A machine-learned model estimated all of the following values to approximate the stated functional; they are not calculations or measurements. Some random noise has been added.

The short answer is that the surrogate r2SCAN segregation energy per atom (most stable interface position minus a position inside the semiconductor) for one Co atom in an interstitial position at the boundary between Si(111) and a film of CoSi2 (fluorite type) (remark: an idealized interface) is about -2.2 eV.
The predicted minimum segregation energy (interface minus semiconductor interior, at the most favourable site) for Zn on the Si sublattice sitting between the IrSi film and the Si(110) surface (remark: an idealized interface), using surrogate r2SCAN, is -1.31 eV.
Surrogate r2SCAN interfacial segregation energy for the Pt_i defect at the interface that Si(111) forms with Pt2Ge (remark: an idealized interface): -1.5 eV.
For the Se_Si substitutional defect sitting between the Sb film and the SiGe(110) surface (remark: an idealized interface), the segregation energy per atom (most stable interface position minus a position inside the semiconductor) at the surrogate r2SCAN level of theory is -1.53 eV.
For substitutional Se at the interface of Si(110) with an overlayer of W (remark: an idealized interface), surrogate r2SCAN gives the segregation energy (minimum dopant energy over interface sites minus its energy within the semiconductor) as about -2.1 eV.
Method: surrogate r2SCAN; property: segregation energy (energy change on moving the dopant from inside the semiconductor to its most stable interface site); structure: one Sc atom in an interstitial position at the buried interface of VIr (relaxed from COD 2310206)-covered Si(111) (remark: an idealized interface); value: -3.3 eV.
The surrogate r2SCAN prediction for the dopant segregation energy (positive if the dopant prefers the semiconductor interior to every interface site) of C at an interstitial site at the interface that Si(001) forms with ZrGe2 (remark: an idealized interface) is about -1.57 eV.
Result for the La (fcc)/Ge(110) interface with a single Au interstitial (remark: an idealized interface), surrogate r2SCAN level, segregation energy (best interface site versus semiconductor bulk, negative values favour pile-up): -3.8 eV.
The surrogate r2SCAN functional places the interfacial segregation energy (energy at the preferred interface site, taking the semiconductor interior as zero) for Mn at an interstitial site at the interface of Si(110) with an overlayer of Pt7Cu (remark: an idealized interface) at -1.71 eV.
[surrogate r2SCAN] The segregation energy (negative when the best interface site is more stable than a site inside the semiconductor) for one S atom in place of a host Si atom at the plane of contact between amorphous Lu0.8Ti0.2O1.6 and Si(001) (remark: an idealized interface; a learned potential made the glass) is -1.5 eV.
For one Hf atom in an interstitial position at an interface site in the YB2/Si(111) stack (remark: an idealized interface), the interface segregation energy (lowest-energy interface site minus semiconductor bulk site) expected from surrogate r2SCAN is -1.3 eV.
This section concerns interstitial vanadium where ScGe (CrB type) meets Si(110) (remark: an idealized interface), whose bulk-to-interface segregation energy in surrogate r2SCAN is about -2.79 eV.
In surrogate r2SCAN, the interface segregation energy associated with an extra Sc atom between lattice sites at the boundary between Ge(001) and a film of amorphous AlLaO3 (remark: an idealized interface; a learned potential made the glass) is -5.04 eV.
In surrogate r2SCAN, the dopant segregation energy associated with interstitial Cr at the interface that Si(110) forms with ZrMo2 (relaxed from COD 1522745) (remark: an idealized interface) is -3.1 eV.
The segregation energy (dopant energy at the best interface site minus that inside the semiconductor) that surrogate r2SCAN assigns to an interface between LaGe (relaxed from COD 7222537) and Si(111) containing one Pd atom in an interstitial position (remark: an idealized interface) is about -1.9 eV.
For a single Nb interstitial at the interface of Si(001) with an overlayer of Mo (remark: an idealized interface), the segregation energy (negative when the best interface site is more stable than a site inside the semiconductor) expected from surrogate r2SCAN is -2.2 eV.
For an interface between ZrGe (FeB type) and Ge(110) containing a single Si atom replacing Ge (remark: an idealized interface), we find the surrogate r2SCAN minimum segregation energy (interface minus semiconductor interior, at the most favourable site) to be 0.3 eV.
At the surrogate r2SCAN level, the solute segregation energy (energy with the dopant at its preferred interface site less that with it in the semiconductor) for the amorphous ZrO1.71N0.19/SiGe3(001) heterointerface hosting Se occupying one Si site (remark: an idealized interface; a learned potential made the glass) is -2.1 eV.
